Machine-learning estimates for real and hypothetical materials:

Compound & Space group & Functional & E$_{form}$ [eV atom⁻¹] \\
\hline
cubic Th$_{2}$Ca$_{3}$As$_{2}$O$_{10}$ & Fd$\bar{3}$m & ML-r2SCAN & -2.94 \\
tetragonal Au$_{3}$In$_{2}$La$_{4}$Ca$_{4}$ & P4/mmm & ML-r2SCAN & -0.64 \\
orthorhombic V$_{3}$Fe$_{2}$Ge$_{9}$Os$_{4}$ & Amm2 & ML-r2SCAN & -0.07 \\
monoclinic Ta$_{2}$SrSi$_{4}$O$_{14}$ & P2$_{1}$ & ML-r2SCAN & -3.12 \\
Zn3Fe2O10 & C2/m & ML-r²SCAN+U & -0.94 \\
monoclinic Si$_{4}$P$_{8}$OsRu & Cm & ML-r2SCAN & -0.34 \\
B3Sc5O12 & Ia-3d & ML-r2SCAN & -3.35 \\
hexagonal Pd$_{2}$Mg$_{2}$YLa & P$\bar{6}$2m & ML-r2SCAN & -0.62 \\